Crystal  Space group  Method  Result
Pd9AuZn2  P4/mmm  ML-r²SCAN  plasma frequency 5.02 eV
B4RuZr  Cmmm  ML-r²SCAN  plasma frequency 4.12 eV
Au5La12Ni  C2/m  ML-r²SCAN+rVV10  plasma frequency 2.30 eV
TaTeTi2  Ama2  ML-r²SCAN  plasma frequency 2.64 eV
Fe2Ir5Rh3  C2/m  ML-r²SCAN  plasma frequency 3.37 eV
GeHf2Pd6Sn2Zn  P4/mmm  ML-r²SCAN  plasma frequency 4.68 eV
Al3SnY4  Pmm2  ML-r²SCAN  plasma frequency 2.81 eV
Ga2Ge3Hf6Ni2  P4/mmm  ML-r²SCAN  plasma frequency 2.66 eV
Pm3Dy  P63/mmc  ML-r²SCAN  plasma frequency 2.91 eV
Hf3Rh2PtIn3  P-62m  ML-r²SCAN  plasma frequency 2.97 eV
ErO4V4  P42/nmc  ML-r²SCAN  plasma frequency 2.06 eV
Hf6MoPt  I4/mmm  ML-r²SCAN  plasma frequency 3.54 eV
Al7In2La2Y  R-3m  ML-r²SCAN  plasma frequency 3.83 eV
C2GeV3  P63/mmc  ML-r²SCAN  plasma frequency 3.94 eV
Gd4RhCd  Pmc21  ML-r²SCAN  plasma frequency 1.87 eV
Li5O30Ra15Ru2Sn3  R-3c  ML-r²SCAN  plasma frequency 0.27 eV
Ag2In3Mo14Nb2Sr2  I-4c2  ML-r²SCAN  plasma frequency 3.07 eV
BaScSe6Te  P312  ML-r²SCAN  plasma frequency 1.34 eV
Pd4RuV  Cmcm  ML-r²SCAN  plasma frequency 3.82 eV
Ge12Si4Y12Zr3  C2/m  ML-r²SCAN, from the Fermi surface  average plasma frequency 2.04 eV
As2NbNi7  I4/mmm  ML-r²SCAN  plasma frequency 2.99 eV
As2CCuPt  P4/nmm  ML-r²SCAN  plasma frequency 4.76 eV
Co2CuIn4NbPt18  P21  ML-r²SCAN  plasma frequency 2.69 eV
As2Ru4Sb4Si6TaTi3  Cm  ML-r²SCAN  plasma frequency 2.16 eV